| Formula | Space group | Functional | Bulk modulus under hydrostatic loading [GPa] |
|---|---|---|---|
| tetragonal Ti$_{3}$V$_{2}$Rh | P4/mmm, no. 123 | ML-DFT-r2SCAN | 138 |
| triclinic C$_{12}$H$_{20}$CuN$_{10}$O$_{6}$ | P$\bar{1}$, no. 2 | ML-r2SCAN+rVV10 | 15 |
| tetragonal Li$_{4}$HfZn$_{9}$Cu$_{2}$Ag$_{3}$ | I4mm, no. 107 | ML-DFT-r2SCAN | 82 |
| monoclinic La$_{3}$NiZn | C2/m, no. 12 | ML-DFT-r2SCAN | 38 |
| tetragonal Hf$_{8}$B$_{6}$Ru$_{15}$C$_{6}$ | I4/mmm, no. 139 | ML-DFT-r2SCAN | 286 |
| AgNb3S6 | P6322 | ML-DFT-r2SCAN | 54 |
| trigonal Pt$_{2}$SnO$_{6}$ | P$\bar{3}$1m, no. 162 | ML-DFT-r2SCAN | 204 |
| monoclinic Lu$_{6}$Ge$_{2}$SiTe$_{3}$ | C2/m, no. 12 | ML-DFT-r2SCAN | 70 |
| monoclinic Ca$_{4}$NiO$_{5}$ | C2/m, no. 12 | ML-r2SCAN+U | 126 |
| Ba2NiUSe6 | P21/c | ML-DFT-r2SCAN | 48 |
| orthorhombic CrSn$_{2}$Se$_{4}$ | Pbam, no. 55 | ML-DFT-r2SCAN | 25 |
| Ce16ZrIn7Ge8 | C2/c | ML-DFT-r2SCAN | 50 |
| tetragonal Y$_{6}$AgAl | I4/mmm, no. 139 | ML-DFT-r2SCAN | 50 |
| MgMnSi2O6 | C2/c | ML-r2SCAN+U | 104 |
| V2AuN | R-3m, no. 166 | ML-DFT-r2SCAN | 192 |
| Zn7Cd3Ag3Au7 | I4/mmm | ML-DFT-r2SCAN | 106 |
| Sr21La6O26 | Immm | ML-DFT-r2SCAN | 96 |
| triclinic In$_{2}$Sn$_{21}$Te$_{10}$S$_{7}$O$_{7}$ | P$\bar{1}$, no. 2 | ML-r2SCAN+rVV10 | 27 |
| monoclinic K$_{2}$IrSe$_{3}$ | C2/m, no. 12 | ML-r2SCAN+rVV10 | 32 |
| tetragonal Y$_{2}$Ni$_{2}$La$_{2}$CN | P4mm, no. 99 | ML-DFT-r2SCAN | 87 |
| RhZnV4 | I4/mcm | ML-DFT-r2SCAN | 169 |
| orthorhombic ZrMn$_{2}$Al$_{6}$ | C222, no. 21 | ML-DFT-r2SCAN | 96 |
| Ag8Zn2Ga | C2/m | ML-DFT-r2SCAN | 102 |
| orthorhombic Ba$_{2}$TaZn$_{9}$Fe$_{2}$Ni$_{2}$ | Pmmm, no. 47 | ML-DFT-r2SCAN | 70 |